monoclinic Ba2CaSnS4(111) surface (P2/m), from the bulk band edges; ML-r²SCAN+rVV10; ionization potential 3.74 eV
CdGa2Se2 (R-3m), (0001) surface, from the bulk band edges; ML-r²SCAN+rVV10; ionization potential 5.10 eV
orthorhombic PbS (lead monosulfide) (Pnma), (201) slab, from the bulk band edges; ML-r²SCAN+rVV10; ionization potential 4.85 eV
Ge2SiP3 (C2/m), (20-1) surface, from the bulk band edges; ML-r²SCAN+rVV10; ionization potential 5.15 eV
orthorhombic MgSi2O5(210) surface (Pnma), from the bulk band edges; ML-DFT-r2SCAN; ionization potential 8.28 eV
orthorhombic CaGeN2(010) surface (P2_12_12_1), from the bulk band edges; ML-DFT-r2SCAN; ionization potential 4.58 eV
tetragonal NaBiCr2O8(116) surface (I-4m2), from the bulk band edges; ML-DFT-r2SCAN; ionization potential 7.70 eV
KPbPaS4 (Imma), (112) surface, from the bulk band edges; ML-r²SCAN+rVV10; ionization potential 5.36 eV